Estimated by a model fitted to DFT

When the calcium-molybdenum pair (Ca_{Al}–Mo_{Al}) in alpha-aluminium oxide is calculated with ML-HSE06 (remark: shallow levels aren't counted), the (0/−1) thermodynamic transition level below the conduction band edge is 3.28 eV.